According to ML-r2SCAN, PoAs2PRuRh [R3] has a m<sub>h</sub> of 0.38 mₑ. At the ML-r2SCAN level, the (10-11) face of CeNi [R-3] shows a work function Φ of 2.64 eV.